Rough figures, taken from calculations and perturbed at random

crystal & space group & system & theory & remark & result \\
\hline
monoclinic HfO2 & - & C substituting for O adjacent to a single Ba atom replacing Hf & approximate HSE06 & the host may rearrange around Ba_Hf–C_O(+4); Ba_Hf–C_O(+4) may not be converged & transition level above valence band (+4/+2) 3.17 eV \\
Hf0.5Zr0.5O2 in hafnia's polar orthorhombic form, with Hf and Zr in alternate (001) planes & - & gallium on the hafnium site paired with lanthanum in place of one zirconium atom & approximate HSE06 & the host may rearrange around Ga_Hf–La_Zr(0) & E(0/-2) − E_VBM 1.67 eV \\
alpha-Al2O3 & R-3c & C_O substitutional defect and a single Cu interstitial on neighbouring sites & approximate HSE06 & C_O–Cu_i(+7) may not be converged; C_O–Cu_i(+5) can rearrange into a lower defect; C_O–Cu_i(+5) may not be converged; the host may rearrange around C_O–Cu_i(+5); the host may rearrange around C_O–Cu_i(+7); a level of C_O–Cu_i may be missing & thermodynamic +7/+5 level above the valence band 0.21 eV \\
4H-SiC & - & complex of P substituting for Si and the V_Si defect at nearest-neighbour separation & approximate HSE06 & P_Si–v_Si can rearrange into a lower defect & transition level above valence band (0/-1) 1.3 eV \\